Estimates for ideal, clean interfaces

When Mg₃Nb₆O₁₁(112̄0) with a Cs₂GeF₆(110) overlayer is calculated with estimated r²SCAN+rVV10, the W_sep is 0.88 J m-2.
When MgTa₂O₆(100) with a TiAl(110) overlayer is calculated with estimated r²SCAN+rVV10 (remark: this method failed a lab check: work of separation), the W_sep is 1.5 J m-2.
We ran estimated r²SCAN+rVV10 on MoC(112̄0) with a BaAg₂(011) overlayer and found that its W_sep is 1.6 J m-2.
We ran estimated r²SCAN+rVV10 on I4/mmm BaO2(001) on Pm-3m CsPbBr3(100) and found that its W_sep is 0.41 J m-2.
When R-3 La4Ti3O12(0001) on P42/mnm NiF2(101) is calculated with estimated r²SCAN+rVV10, the W_sep is 1.03 J m-2.
When AgMg(110) deposited on B-ended MgB₂(101̄4) is calculated with estimated r²SCAN+rVV10 (remark: this method has passed no lab check, and failed one on pairs that react), the W_sep is 1.75 J m-2.
We ran estimated r²SCAN+rVV10 on ZnPtF₆(011̄2) with an ilmenite-type CaSnO₃(0001) overlayer and found that its W_sep is 0.68 J m-2.
We ran estimated r²SCAN+rVV10 on Ta₃Al₂C(110) with a Pt₂Si₃(101̄0) overlayer and found that its W_sep is 3.49 J m-2.
We ran estimated r²SCAN+rVV10 on ZnIn₂Se₄(100) with an InGaP₂(001) [zincblende (100)] overlayer and found that its W_sep is 0.85 J m-2.
When CaPtF₆(011̄2) with an AuSn₄(001) overlayer is calculated with estimated r²SCAN+rVV10 (remark: this method failed a lab check: work of separation), the W_sep is 0.69 J m-2.
We ran estimated r²SCAN+rVV10 on Ti₃Al(0001) with a Cu(110) overlayer and found that its W_sep is 3.82 J m-2.
When SrPd₅(0001) with a HfN(100) overlayer is calculated with estimated r²SCAN+rVV10, the W_sep is 3.42 J m-2.
When Fm-3m Al(111) on Fdd2 Y3Ge5(010) is calculated with estimated r²SCAN+rVV10, the W_sep is 1.52 J m-2.
We ran estimated r²SCAN+rVV10 on Ag₃Sn(001) with a TaB(010) overlayer and found that its W_sep is 3.39 J m-2.
When Zn₂SnO₄(100) [spinel (110)] with a β-Co(110) overlayer is calculated with estimated r²SCAN+rVV10 (remark: this method failed a lab check: work of separation), the W_sep is 1.99 J m-2.
We ran estimated r²SCAN+rVV10 on LaLuO₃(001) with a Li(110) overlayer (remark: this method failed a lab check: work of separation) and found that its W_sep is 1.23 J m-2.
We ran estimated r²SCAN+rVV10 on SnO(001) with a PrPt₂(100) overlayer (remark: this method failed a lab check: work of separation) and found that its W_sep is 1.52 J m-2.
We ran estimated r²SCAN+rVV10 on Ac₂O₃(011̄1) with a HfMo₂(100) overlayer (remark: this method failed a lab check: work of separation) and found that its W_sep is 1.81 J m-2.
We ran estimated r²SCAN+rVV10 on Ta₂AlC(0001) with an IrO₂(101) overlayer and found that its W_sep is 5.86 J m-2.
We ran estimated r²SCAN+rVV10 on ScPtSb(110) with a HfC(100) overlayer (remark: this method failed a lab check: work of separation) and found that its W_sep is 1.55 J m-2.
When Mo(110) with a Hf(0001) overlayer is calculated with estimated r²SCAN+rVV10, the W_sep is 4.8 J m-2.
When HfSi(210) with a NbAs(001) overlayer is calculated with estimated r²SCAN+rVV10, the W_sep is 3.62 J m-2.
We ran estimated r²SCAN+rVV10 on HfIr₃(111) with a MoN(112̄0) overlayer and found that its W_sep is 4.55 J m-2.
We ran estimated r²SCAN+rVV10 on FeSn(101̄0) with a TmAu(100) overlayer and found that its W_sep is 2.85 J m-2.